Machine-learning estimates, not calculations

At the ML-estimated r2SCAN+rVV10 level, SrTl(110) [Pm-3m] on top of La2O3(110) [Ia-3] (remark: this method failed a lab check: work of separation) shows a work of separation of 1.2 J/m^2.
According to ML-estimated r2SCAN+rVV10, ScNi2(110) [Fd-3m] on top of Ti2Se(100) [Pnnm] has a work of separation of 3.6 J/m^2.